Neural-network predictions for possibly hypothetical materials (not simulated directly)

With ML-DD-RSH-CAM, we obtain for aluminum incorporated on the germanium sublattice in As1 Ge1 Mg1 Sb1 (space group #9) (remark: further charges may be stable) an acceptor ionization energy (0/−) of 0.0 eV.
With ML-DD-RSH-CAM, we obtain for a selenium-site vacancy in Ge1 Hg1 S3 Se1 Tl2 (space group #8) (remark: further charges may be stable) an acceptor ionization energy (0/−) of 1.5 eV.
With ML-DD-RSH-CAM, we obtain for lithium incorporated on the zinc sublattice in O6 P2 Zn1 (space group #15) (remark: further charges may be stable) an acceptor ionization energy (0/−) of 2.6 eV.
Calculations on Se on Ga's site in LiGaSe2 (space group I-42d) with ML-HSE06 (remark: further charges may be stable) yield an acceptor ionization energy (0/−) of 1.6 eV.